According to ML-r2SCAN, Ta2Zn3InCo2 in P4/mmm has a Debye velocity of 2.70 km s⁻¹.